Values estimated by a neural network for known or invented materials (not first-principles results):

crystal & symmetry & theory & spin polarization at the Fermi level [%] \\
\hline
Rb4U3PuS8 (rubidium uranium plutonium sulfide) & R-3m, no. 166 & ML-r2SCAN+rVV10 & 100 \\